Surrogate-model predictions

Task: estimate the ML-predicted r2SCAN+rVV10 result for hexagonal Ti$_{2}$AlN(0001) on a cubic ZnS(100) substrate (remark: this method failed a lab check: work of separation).
Answer: work of separation 2.95 J/m²

Task: estimate the ML-predicted r2SCAN+rVV10 result for F-43m SiC(100) on I-42m Cu2CdGeTe4(001).
Answer: work of separation 2.48 J/m²